These calculated values have been blurred a little, so none is exact

According to approximate HSE06, a complex of an Al substitutional on Si and a Zr substitutional on Si in α-quartz SiO2 [P3221] has a binding energy (positive means attraction) for n-type limit, E_F = E_c of -0.53 eV.
At the approximate r²SCAN level, Pd migration by the interstitial mechanism in YF3 [Pnma] (orthorhombic, charge +2, unpaired electrons: 2) (remark: If the spin changes on the way, to 0 unpaired electrons, the barrier in HSE06 could be as low as 1.63 eV) shows a migration barrier height along [0 1 0] of 1.74 eV.
At the approximate HSE06 level, a vacancy of O next to a vacancy of Zr in monoclinic ZrO2 [P21/c] (remark: the host may rearrange around v_O–v_Zr(+1); the host may rearrange around v_Zr(-1); v_Zr can rearrange into a lower defect) shows a binding energy (positive means attraction) for (Vac_O–Vac_Zr)^{•} from Vac_O^{••} + Vac_Zr′ of 1.84 eV.
At the approximate HSE06 level, a complex of an Al substitutional on Zn and a Cl substitutional on O in ZnO shows a binding energy (positive means attraction) for neutral defects of -0.82 eV.
At the approximate r²SCAN level, W migration by the vacancy mechanism in GeO2 [P42/mnm] (rutile, on Ge's site, paired with a vacancy of Ge, charge -2) shows a migration barrier height along [0 0 1] of 4.69 eV.
According to approximate HSE06, C on Al's site next to Si on Al's site in α-Al2O3 [R-3c] has an E(+/0) - E_VBM of 4.74 eV.
According to approximate HSE06, a complex of a Si substitutional on Ga and a Sn substitutional on Ga in GaN (remark: at or just beyond a band edge in HSE06) has an E(2+/0) - E_VBM of 2.71 eV.
At the approximate HSE06 level, a complex of a Ge substitutional on Ga and a Mg substitutional on Ga in monoclinic Ga2O3 shows an E(+/0) - E_VBM of 0.23 eV.
At the approximate HSE06 level, a complex of a Mg substitutional on Hf and a W substitutional on Hf in ordered Hf0.5Zr0.5O2 [Pc] (chemically ordered alloy) (remark: some electrons of Mg_Hf–W_Hf(-5) may be the host's own; Mg_Hf–W_Hf(-5) may not be converged) shows an E_CBM - E(3-/5-) of 0.55 eV.
According to approximate r²SCAN, Au diffusing interstitially in polar orthorhombic HfO2 [Pca21] (charge state +3) has a migration barrier height along [0 0 1] of 1.85 eV.
According to approximate HSE06, a complex of a B substitutional on Al and a Hf substitutional on Al in AlN has an E(0/-) - E_VBM of 4.84 eV.
According to approximate r²SCAN, Cr diffusing interstitially in rhombohedral LaAlO3 [R-3c] (charge state +2, unpaired electrons: 4) has a migration energy (E_m) for three-dimensional transport of 1.84 eV.
According to approximate HSE06, a complex of a B substitutional on C and a Mg substitutional on Si in 4H-SiC (remark: B_C–Mg_Si can rearrange into a lower defect) has a binding energy (positive means attraction) for (B_C–Mg_Si)′′ from B_C′ + Mg_Si′ of 0.57 eV.
According to approximate HSE06, Ta migration by the interstitial mechanism in SrTiO3 [I4/mcm] (tetragonal, charge +5) has a migration energy (E_m) for three-dimensional transport of 3.52 eV.
According to approximate r²SCAN, In diffusing interstitially in GaP (charge state +1) has a migration energy (E_m) for three-dimensional transport of 1.41 eV.
At the approximate HSE06 level, interstitial C next to interstitial H in diamond cubic Si [Fd-3m] shows a binding energy (positive means attraction) for neutral defects of 3.01 eV.